* TbAlH$_6$ (R-3m): ML-HSE06 electronic permittivity 5.51
* ZrZnSi (Fdd2): ML-r2SCAN shear modulus 86 GPa
* Rb$_2$Na$_3$IO$_6$ (C2/m): ML-r2SCAN (remark: without LO-TO splitting) highest zone-center phonon 640 cm-1
* BaMg$_2$Hf$_2$O$_7$ (I4/mmm): ML-HSE06 predicted band gap 5.32 eV
* AsHgAg (P6$_3$mc), arsenic vacancy hopping, path: the easiest: ML-r²SCAN on a learned potential's paths migration barrier 0.73 eV
* RbBiS$_2$ (P4$_2$mc), rubidium self-interstitial (Rb$_{\mathrm{i}}$): ML-HSE06 (remark: further charges may be stable) transition level above valence band (+1/0) 1.70 eV
* In$_3$Ni$_9$Sb$_4$S$_8$ (Imm2): ML-r2SCAN resistivity at 300 K 79 μΩ cm
* interface between Ti$_3$Ga and α-Ga$_2$O$_3$ (11-20): ML-r²SCAN with HSE06 band edges (remark: this method failed a lab check) electron barrier 0.17 eV
* Cmcm Ca3VN3(001) on Pmn21 Cu2CdSiS4(110): ML-r²SCAN+rVV10 (remark: this method failed a lab check) work of separation 1.13 J/m²
* Ce$_2$Y$_3$ScTe$_8$ (001) (P-1): ML-r2SCAN work function 3.44 eV
* W$_2$C (010) contact on AgScSe$_2$ (10-14): ML-r²SCAN+rVV10 with HSE06 band edges (remark: this method failed a lab check) electron barrier 0.53 eV
* CaNiBi2 (P4/nmm), (001) surface: ML-r2SCAN work function 4.38 eV
* ordered Ba$_{0.75}$Sr$_{0.25}$TiO$_3$ (I4mm), oxygen vacancy hopping, ion charge: -2, path: the easiest: ML-HSE06 on a learned potential's paths migration barrier 0.53 eV
* Li$_6$Ge$_2$O$_7$ (10-1) (P2$_1$/c): ML-r2SCAN ionization potential 5.96 eV
* Na$_4$SrBr$_6$ (Cmcm): ML-r2SCAN electron effective mass 0.40 m_e
* ordered Cs$_{0.75}$K$_{0.25}$SnP (10-10) (P6$_3$mc): ML-r2SCAN surface energy 0.39 J/m2